# Approximate values from a learned model for real and hypothetical materials (not calculations)

We ran ML-r²SCAN+rVV10 on hexagonal In$_2$Pt$_3$Se$_6$ (indium platinum selenide) in P$\bar{6}$m2 and found that its width of hyperbolic range is 0.00 eV.
We ran ML-r²SCAN+rVV10 on monoclinic GeAsS$_4$ in C2/m and found that its width of hyperbolic range is 0.34 eV.